crystal & symmetry & case & theory & surface energy σ [J/m²] \\
\hline
SnSbIr & C2/m & (100) surface & ML-r²SCAN+rVV10 & 0.9 \\
orthorhombic TaO$_2$H & Pnma, No. 62 & (201) surface plane & ML-r²SCAN+rVV10 & 1.2 \\
monoclinic Cs$_2$PaU$_2$S$_6$ & C2/m, No. 12 & (001) surface plane & ML-r²SCAN+rVV10 & 0.4 \\
cubic Mn$_3$Ru & Pm$\bar{3}$n, No. 223 & (100) surface plane & ML-r²SCAN & 2.0 \\
orthorhombic ScIrGa$_2$ & Cmcm, No. 63 & (001) surface plane & ML-r²SCAN & 1.6 \\
monoclinic FeGe$_2$Sb & P2$_1$/m, No. 11 & (001) surface plane & ML-r²SCAN+rVV10 & 0.7 \\
trigonal CTGS (Ca$_3$Ga$_3$TaSi$_2$O$_{14}$) & P321, No. 150 & (10$\bar{1}$0) surface plane & ML-r²SCAN & 1.1 \\
orthorhombic MgZnCl$_4$ & Cmcm, No. 63 & (111) surface plane & ML-r²SCAN & 0.2 \\